Neural-network predictions for possibly hypothetical materials (not simulated directly):

## amorphous Y₀.₆₄Ti₀.₃₆O₁.₆₈
ML-DFT-r2SCAN results
remark: a learned potential made the glass
energy of formation per atom: -3.36 eV per atom

## amorphous As₁₈Ga₂₁Se₄₅Si₁₆
ML-r2SCAN+D3 results
remark: a learned potential made the glass
energy of formation per atom: -0.34 eV per atom

## amorphous Si₀.₅Al₀.₄₅Hf₀.₀₅OxNy (N/(N+O) = 0.1)
ML-DFT-r2SCAN results
remark: a learned potential made the glass
energy of formation per atom: -2.79 eV per atom

## amorphous As₁₈Ge₁₃Se₆₉
ML-r2SCAN+D3 results
remark: a learned potential made the glass
energy of formation per atom: -0.07 eV per atom

## amorphous Ta₀.₅₂Si₀.₃₈Ti₀.₁OxNy (N/(N+O) = 0.17)
ML-DFT-r2SCAN results
remark: a learned potential made the glass
energy of formation per atom: -2.57 eV per atom

## amorphous Al₀.₄₈Si₀.₄₃La₀.₀₉OxNy (N/(N+O) = 0.12)
ML-DFT-r2SCAN results
remark: a learned potential made the glass
energy of formation per atom: -2.84 eV per atom

## amorphous Si₀.₆₆Al₀.₂Y₀.₁₄O₁.₈₃
ML-DFT-r2SCAN results
remark: a learned potential made the glass
energy of formation per atom: -3.07 eV per atom

## amorphous Sr₀.₅₃Sc₀.₂₆Si₀.₂₁O₁.₃₄
ML-DFT-r2SCAN results
remark: a learned potential made the glass
energy of formation per atom: -3.28 eV per atom

## amorphous Si61Ta30Sr9 oxynitride with 22% N
ML-DFT-r2SCAN results
remark: a learned potential made the glass
energy of formation per atom: -2.49 eV per atom

## amorphous Sb₂₄Te₇₆
ML-r2SCAN+D3 results
remark: a learned potential made the glass
energy of formation per atom: 0.03 eV per atom

## amorphous Ti₀.₅₁Si₀.₄₉O₂
ML-DFT-r2SCAN results
remark: a learned potential made the glass
energy of formation per atom: -2.95 eV per atom

## amorphous Y37Al33Sb30 oxide
ML-DFT-r2SCAN results
remark: a learned potential made the glass
energy of formation per atom: -2.93 eV per atom

## amorphous Al₀.₄₄Si₀.₄₃Ta₀.₀₉Y₀.₀₄O₁.₈₀₅
ML-DFT-r2SCAN results
remark: a learned potential made the glass
energy of formation per atom: -3.03 eV per atom

## amorphous Sb₅₃Si₂₁Te₂₆
ML-r2SCAN+D3 results
remark: a learned potential made the glass
energy of formation per atom: 0.07 eV per atom

## amorphous Sb16Si17Te67
ML-r2SCAN+D3 results
remark: a learned potential made the glass
energy of formation per atom: 0.02 eV per atom

## amorphous As₃₆Se₆₄
ML-r2SCAN+D3 results
remark: a learned potential made the glass
energy of formation per atom: -0.01 eV per atom